None of the values below was calculated or measured; each is a machine-learned estimate of what the named method would yield. Some random noise has been added.

In surrogate HSE06, the binding energy of the complex (neutral pair from neutral constituents, positive means attraction) associated with the Zn–Br complex (Znᵢ–Br(O)) in rutile titanium dioxide (P4₂/mnm) is -0.5 eV.
The surrogate HSE06 value of the pair binding energy (positive means attraction) for neutral pair from neutral constituents for a vacancy of O next to Sb on Sc's site in cubic Sc2O3 (Ia-3) is 1.75 eV.
Surrogate HSE06 complex binding energy for neutral defects (energy released on pairing) for As on O's site next to interstitial Zr in rutile TiO2 (P42/mnm): about 0.4 eV.
Within surrogate HSE06, the association energy for neutral pair from neutral constituents (positive if bound) for a Ni-on-Ge substitution complexed with an Al interstitial defect in rutile GeO₂ comes to about 3.7 eV.
System: an Ag–Cd defect pair (AgB–CdB) in hexagonal BN; functional: surrogate HSE06; binding energy (positive if bound) for neutral pair from neutral constituents: 1.3 eV.
Applied to antimony substituting for lanthanum neighboring the zinc interstitial in A-lanthanum(III) oxide, surrogate HSE06 gives the E_b for neutral defects (isolated defects minus complex) as 1.52 eV.
Note on substitutional Se on the N site paired with the Cl interstitial (Se_N–Cl_i) in h-BN (P6_3/mmc): association energy (neutral defects, positive means attraction) with surrogate HSE06 is 4.6 eV.
We report the surrogate HSE06 E<sub>bind</sub> (isolated defects minus complex) for neutral defects for a nearest-neighbor Mg<sub>Ca</sub>–N<sub>F</sub> pair in calcium fluoride CaF<sub>2</sub> (Fm-3m) as 0.2 eV.
When the Ca vacancy paired with Y replacing Ca in fluorite calcium difluoride is treated with surrogate HSE06, the complex binding energy (neutral defects, isolated defects minus complex) is about 6.09 eV.
The value we adopt for the surrogate HSE06 binding energy (positive if they attract) (between neutral defects) of Te on As's site next to interstitial Nb in CuAu-I ordered InGaAs2 (P-4m2, an ordered alloy) is 0.2 eV.
Entry for Ba on Y's site next to interstitial F in cubic Y2O3 (Ia-3): surrogate HSE06 binding energy Eb (neutral defects, energy cost of separating the pair) = 0.66 eV.
In surrogate HSE06, the pair binding energy for neutral defects (positive means attraction) associated with Se on the O site next to Br on the O site (SeO–BrO) in HfO2 (hafnium oxide) (Pca21, orthorhombic) is 0.3 eV.
Evaluating the association energy for neutral pair from neutral constituents (positive if bound) for Na on Al's site next to interstitial Fe in wurtzite AlN (P63mc) with surrogate HSE06 gives about 5.28 eV.
In this work, the binding energy (positive if they attract) (between neutral defects) for Ni in an interstitial position adjacent to Ti in an interstitial position in m-HfO<sub>2</sub> at the surrogate HSE06 level is 0.2 eV.
